Read every value below as a machine-learned estimate of what the stated method would give, not as a calculation or measurement. Some random noise has been added.

If surrogate HSE06 is used for germanium containing the Ag_i defect attached to the dopant-decorated vacancy Be2V, the resulting neutral-interstitial binding energy is 3.3 eV.
The trap binding energy (last interstitial only, all species neutral, positive if trapped) that surrogate HSE06 assigns to an interstitial Pt atom bound to a monovacancy with one Mg substituted in its first shell in Ge is about 3.1 eV.
As for the first-neighbour pair formed by the Se-on-O substitution and the Li_i defect in InGaZnO4, the pair binding strength (energy by which the neutral pair lies below its separate neutral constituents) with surrogate HSE06 comes out at -0.65 eV.
If you need the interface segregation energy for Zn at an interstitial site at the interface of amorphous HfSiO4 on Si(001) (remark: an idealized interface; a learned potential made the glass), surrogate r2SCAN gives -0.69 eV.
Density functional theory with surrogate r2SCAN puts the relaxed separation work (lower of the values for leaving the impurity on the film or on the substrate) for the Pd(111)/monoclinic tungsten trioxide-type WO3(010) stack with 3.6 atoms of Al per square nanometre between the layers (remark: not checked against measurements) at 0.99 J/m2.
Entry for interstitial Li sitting between the NiGe (MnP type) film and the Si(001) surface (remark: an idealized interface): surrogate r2SCAN bulk-to-interface transfer energy (dopant energy at the best interface site minus that in the semiconductor) = -1.12 eV.
